Surrogate-model predictions for possibly hypothetical materials (not simulated directly):

When Sr2NAt in R-3m is calculated with ML-r2SCAN+rVV10, the m_h is 7.5 m₀.

We ran ML-r2SCAN+rVV10 on Gd2H4ClF in P2_1/m and found that its m_h is 0.50 m₀.

We ran ML-r2SCAN on dipotassium pentafluoroaluminate in P4/mmm and found that its m_h is 6.2 m₀.

When Y6Mn3CdTe12Se in P2 is calculated with ML-r2SCAN+rVV10, the m_h is 0.75 m₀.

We ran ML-HSE06 + spin-orbit coupling on Sr8SbAs7 in F-43m and found that its m_h is 1.20 m₀.

When MgAu2GeS4 in I-42m is calculated with ML-r2SCAN, the m_h is 0.85 m₀.

We ran ML-r2SCAN+rVV10 on Tl3Pb2NpS6 in C2/m and found that its m_h is 1.41 m₀.

We ran ML-r2SCAN on Mg4As2O in I4/mmm and found that its m_h is 0.63 m₀.

When Sr3GdSb3 in Cc is calculated with ML-r2SCAN+rVV10, the m_h is 0.42 m₀.

We ran ML-r2SCAN on CaMgS2 in Pmmn and found that its m_h is 0.91 m₀.

When Na3La9O3(InO3)8 in P-62m is calculated with ML-r2SCAN, the m_h is 3.9 m₀.

When Ac2SeSCl2 in P1 is calculated with ML-r2SCAN+rVV10, the m_h is 1.49 m₀.

When GaNiF6 in P-1 is calculated with ML-r2SCAN+U, the m_h is 6.0 m₀.

When C4H8N2O in P2_1/c is calculated with ML-r2SCAN+rVV10, the m_h is 6.1 m₀.

We ran ML-r2SCAN on CeThN2O in I4mm and found that its m_h is 0.92 m₀.

We ran ML-r2SCAN+U on PbMn2(HPO3)3 in Cm and found that its m_h is 7.5 m₀.

We ran ML-r2SCAN on KMoO3(OH) in P212121 and found that its m_h is 13.9 m₀.

When Cs3SrCd2Cl9 in P-3m1 is calculated with ML-r2SCAN+rVV10, the m_h is 1.56 m₀.

We ran ML-r2SCAN on InMoO4F in C2/m and found that its m_h is 5.9 m₀.

We ran ML-r2SCAN on Sr3La2AgGe2O11 in C2/c and found that its m_h is 5.2 m₀.

We ran ML-r2SCAN+rVV10 on TlBa8O4Br9 in P4/n and found that its m_h is 5.0 m₀.

When LiScIn2Cl6 in Cc is calculated with ML-r2SCAN+rVV10, the m_h is 1.78 m₀.

We ran ML-r2SCAN on Na6Fe3XeO11 in P3 and found that its m_h is 20.8 m₀.

We ran ML-r2SCAN+rVV10 on CsThO2F in P2_1/m and found that its m_h is 3.6 m₀.

When CsBiSnCl6 in P312 is calculated with ML-r2SCAN+rVV10, the m_h is 15.7 m₀.

When Fr2AuCl5 in I4mm is calculated with ML-r2SCAN+rVV10, the m_h is 2.39 m₀.

We ran ML-r2SCAN+U on Rb2Li2CoO4 in P-1 and found that its m_h is 13.3 m₀.

We ran ML-r2SCAN on SrThV2O8 in I-4m2 and found that its m_h is 3.9 m₀.

We ran ML-r2SCAN+rVV10 on SrSbTe2AuSe in P2/c and found that its m_h is 0.47 m₀.

When Mg3CdP6I2 in C2/c is calculated with ML-r2SCAN, the m_h is 1.06 m₀.

We ran ML-r2SCAN+U on HfV2O5 in P2_1/c and found that its m_h is 10.2 m₀.

We ran ML-r2SCAN+U+rVV10 on LiTlCd4I6Cl6 in P6_3mc and found that its m_h is 2.24 m₀.